Task: estimate the ML-r2SCAN meta-GGA result for RhGe2 [Cmce].
Answer: average linear thermal expansivity at T = 300 K 11.6 ppm/K

Q: What does ML-r2SCAN meta-GGA give for TaPd2 in contact with AlGaN2(0001)?
A: The specific interface energy γi is 1.60 J m⁻².

Q: What does ML-RPBE give for a (0001) slab of Sc3Ti4WN8 (scandium titanium tungsten nitride) [R-3m]?
A: The RPBE-calculated oxygen adsorption energy ΔE_O* is -1.39 eV.

Task: estimate the ML-r2SCAN+rVV10 result for the Pb(111)/1L-ZrNCl junction.
Answer: unrelaxed interfacial cleavage energy 0.33 J m⁻²

Task: estimate the ML-r2SCAN with HSE06 band edges result for Ge vacancy in GeSe2 [I-42d] (remark: further charges may be stable).
Answer: trap level Et − Ev (0/-) 1.42 eV

Q: What does ML-r2SCAN meta-GGA give for SrMn2OTe2 [Pmmn]?
A: The static εr is 12.6.

Task: estimate the ML model of a dielectric-dependent hybrid + SOC result for the NaTa0.25Sb0.75O3/PbHf0.25Ti0.75O3 heterojunction, strained to AgNbO3 (001) (remark: this method failed a lab check).
Answer: valence-band edge of NaTa0.25Sb0.75O3 above that of PbHf0.25Ti0.75O3 -1.75 eV

Task: estimate the ML-r2SCAN+U and HSE06 result for HfGeO4 [P2/c].
Answer: ion-clamped dielectric constant 4.11